Rough figures, taken from calculations and perturbed at random.

Property: binding energy of the complex (Se_Si^0 + Ni_i^0 -> (Se_Si–Ni_i)^0, > 0 is attractive); system: Se_Si–Ni_i in silicon-I; approximate r2SCAN meta-GGA value: about 0.46 eV.
We report the approximate HSE06 + SOC electron SBH shift for the selenium dopant replacing silicon at film site 4, next to 6 Ti and 1 Si atoms, in sample 6 of an amorphous Ti0.50Si0.50 contact to silicon as about -0.1 eV.
Approximate r2SCAN+rVV10 with HSE06 band edges predicts the valence-band offset (bottom layer minus the top layer) for a bilayer with WSi2N4 on top of SbI3 (remark: this method failed a lab check: barrier for holes) to be about -0.9 eV.
Q: What is the approximate r2SCAN meta-GGA Gibbs free energy of grain boundary segregation for Te-doped Ru at 400 K? A: about -0.86 eV.
If you need the binding energy of the complex (neutral pair from neutral constituents, > 0 is attractive) for Mg_In–N_P in ZB indium(III) phosphide, approximate HSE06 hybrid DFT gives 0.7 eV.
The value we adopt for the approximate r2SCAN meta-GGA charge-state transition level (+/−) referenced to the VBM of Mg_Hf–H_i in ordered Hf0.5Zr0.5O2 (Pc, modeled as an ordered alloy) (remark: the host may rearrange around Mg_Hf–H_i(+1)) is 0.2 eV.
Entry for 1L GaTe on a Bi(01-12) electrode: approximate r2SCAN+rVV10 rigid work of separation = 0.6 J/m^2.
This section concerns β-Al0.5Ga1.5O3/β-Al1.25Ga0.75O3 on β-Al1.25In0.25Ga0.5O3(−201) (remark: this method failed a lab check: barrier for holes), whose valence-band offset (first layer minus the second layer) in approximate dielectric-dependent hybrid + SOC is about 0.13 eV.
We report the approximate r2SCAN meta-GGA binding energy of the complex (B_Ga^0 + Be_Ga^- -> (B_Ga–Be_Ga)^-, > 0 is attractive) for B_Ga–Be_Ga in ZB gallium(III) arsenide as -0.1 eV.
When a film of hexagonal LaGa2(0001) on trigonal Ti6O(0001) is treated with approximate r2SCAN+rVV10, the W_sep is about 3.8 J/m^2.
When AlAs1−xSbx (x = 0.25)/CdS1−xSex (x = 0.4375) on a (110) GaP0.3125Sb0.6875 substrate (remark: this method failed a lab check: barrier for electrons) is treated with approximate HSE06 + SOC, the conduction-band offset (second layer minus the first layer) is -0.83 eV.
For P42/mnm CoF2(100) on Pnma YFeO3(001), approximate r2SCAN+rVV10 with HSE06 band edges gives the valence-band offset (film minus the substrate) as about 0.2 eV.
For Mg_Ti–Mg_Ti in tetragonal STO (remark: sensitive to the host's soft mode; the perfect host can distort, which the reference lacks; the host may rearrange around Mg_Ti–Mg_Ti(0); the host may rearrange around Mg_Ti–Mg_Ti(-2)), the approximate r2SCAN meta-GGA charge-state transition level (0/2−) referenced to the VBM is about 0.17 eV.
